intermetallic AlZn3 [#44] by ML-r2SCAN meta-GGA → plasma frequency 9.0 eV
Ir1 Sb2 Sc4 Se1 [#164] by ML-r2SCAN meta-GGA → plasma frequency 2.7 eV
intermetallic Ca2AgZn16 [#160] by ML-r2SCAN meta-GGA → plasma frequency 4.7 eV
intermetallic Sc3NiRu2Sn3 [#189] by ML-r2SCAN meta-GGA → plasma frequency 3.2 eV
Ga2 Mn1 Pt5 Sc4 Zn4 [#38] by ML-r2SCAN meta-GGA → plasma frequency 2.9 eV
Hf2 Mn4 Sn2 Y3 Zn2 [#65] by ML-r2SCAN meta-GGA → plasma frequency 2.0 eV
intermetallic LiRe2Al [#216] by ML-r2SCAN meta-GGA → plasma frequency 2.7 eV
intermetallic YHf4Co5 [#123] by ML-r2SCAN meta-GGA → plasma frequency 3.7 eV
intermetallic Y2Pt9Ga [#148] by ML-r2SCAN meta-GGA → plasma frequency 3.0 eV
Sc3BiSb2 [Immm] by ML-r2SCAN+rVV10 → plasma frequency 2.6 eV
intermetallic Rh3Fe2Ga [#123] by ML-r2SCAN meta-GGA → plasma frequency 4.1 eV
YSi10 [P63/mmc] by ML-r2SCAN meta-GGA → plasma frequency 4.1 eV
Al3 Ba18 Cu8 Dy1 In3 [#191] by ML-r2SCAN meta-GGA → plasma frequency 1.5 eV
LaCu2Pt3 [P6/mmm] by ML-r2SCAN meta-GGA → plasma frequency 4.5 eV
lithium palladium fluoride (LiPdF6) [#148] by ML-r2SCAN, from the Fermi surface → mean plasma frequency 1.0 eV
Zr2V3Ir [P63/mmc] by ML-r2SCAN meta-GGA → plasma frequency 2.8 eV